Compound, Space group, Theory, Bulk modulus [GPa]
CaCuSnBiPd₂, "P4̄m2, #115", ML-r²SCAN, 84
AgMg₂GeY₄, "I4̄2m, #121", ML-r2SCAN+rVV10, 57
Ag₄RuNb₃O₁₂, "R3̄, #148", ML-r2SCAN+U, 165
SrCa₃Hf₃YN₈, "P2₁/m, #11", ML-r²SCAN, 155